# Values estimated by a neural network for materials that may not exist (not simulated directly)

ML-DFT (r2SCAN) run on Zn5SeS4(121) surface (P4_2/m) finished: ionization potential = 6.22 eV
ML-DFT (r2SCAN) run on TlYHgTe3(110) surface (Cmcm) finished: ionization potential = 4.82 eV
ML-DFT (r2SCAN) run on KLi3B4O8(11-26) surface (R-3) finished: ionization potential = 5.08 eV
ML-DFT (r2SCAN) run on CsMn3I4 (I-42m), (102) surface finished: ionization potential = 5.05 eV
ML-r2SCAN+rVV10 run on BaTh3O8(110) surface (P4_2/m) finished: ionization potential = 4.43 eV
ML-DFT (r2SCAN) run on C5H4INO(320) surface (Pna2_1) finished: ionization potential = 5.71 eV
ML-DFT (r2SCAN) run on Cu2BeTiS4(100) surface (P-42m) finished: ionization potential = 5.21 eV
ML-r2SCAN+rVV10 run on Sb3Te6AsSe3N2(010) surface (Pm) finished: ionization potential = 5.07 eV
ML-r2SCAN+U+rVV10 run on TiTaV2O9F(001) surface (P4/n) finished: ionization potential = 9.01 eV
ML-DFT (r2SCAN) run on K2Li3Tl4As3O12(010) surface (Pnma) finished: ionization potential = 5.42 eV
ML-r2SCAN+rVV10 run on HgCdPBr(101) surface (Pmma) finished: ionization potential = 5.83 eV
ML-DFT (r2SCAN) run on Ba4Ni(CN2)4F2 (P21/c), (100) surface finished: ionization potential = 5.03 eV
ML-r2SCAN+rVV10 run on LiIn2SbSe2(001) surface (I-4m2) finished: ionization potential = 4.51 eV
ML-DFT (r2SCAN) run on Ca2InTaO6(010) surface (C2/m) finished: ionization potential = 5.97 eV
ML-r2SCAN+rVV10 run on BeAgSb (I-4c2), (310) surface finished: ionization potential = 4.62 eV
ML-DFT (r2SCAN) run on TiAs2O7(100) surface (Pa-3) finished: ionization potential = 8.99 eV
ML-DFT (r2SCAN) run on CoCaLaBiO6(010) surface (Pc) finished: ionization potential = 5.14 eV
ML-DFT (r2SCAN) run on Sr2SnP2Se(116) surface (I-4m2) finished: ionization potential = 4.15 eV
ML-DFT (r2SCAN) run on GeTe (Ama2), (010) surface finished: ionization potential = 4.54 eV
ML-DFT (r2SCAN) run on LaAg2BiO2S2 (P4mm), (110) surface finished: ionization potential = 4.76 eV
ML-DFT (r2SCAN) run on ScAl3O6(100) surface (P-1) finished: ionization potential = 7.13 eV
ML-r2SCAN+U+rVV10 run on ZrMoO4 (P2/c), (11-1) surface finished: ionization potential = 5.27 eV
ML-r2SCAN+rVV10 run on SiAsTe(100) surface (P2_1/c) finished: ionization potential = 5.15 eV
ML-r2SCAN+U+rVV10 run on Bi(IO3)3(10-2) surface (P2_1/c) finished: ionization potential = 6.84 eV